Estimated by a model fitted to DFT

Formula & Functional & Remark & Work of separation [J m⁻²] \\
\hline
Fe(100)/KCl(110) & ML-estimated r2SCAN+rVV10 & this method failed a lab check: work of separation & 0.35 \\
P42/nmc Nb4O5(201) on Fd-3m Ag2MoO4(111) & ML-estimated r2SCAN+rVV10 & this method failed a lab check: work of separation & 1.68 \\